Estimated by a model fitted to DFT

| Compound | Symmetry | Case | Functional | Result |
|---|---|---|---|---|
| HfZrO4 | Pc | Ca on Zr's site next to In on Hf's site, an ordered alloy | surrogate HSE06 | complex binding energy for total charge +1 0.81 eV |
| beta-SiC | - | Ge on Si's site next to Na on C's site | surrogate HSE06 | binding energy with pair and constituents neutral 0.37 eV |
| monoclinic HfO2 | - | O_Hf-Na_i complex | ML-predicted HSE06 | energy gain upon O_Hf(-4) + Na_i(+1) → O_Hf–Na_i(-3) 2.49 eV |
| β-Si3N4 | - | nearest-neighbor pair of interstitial manganese and a carbon atom occupying a nitrogen site | ML-HSE06 | energy lowering upon pairing, C_N(-1) + Mn_i(0) → C_N–Mn_i(-1) 0.38 eV |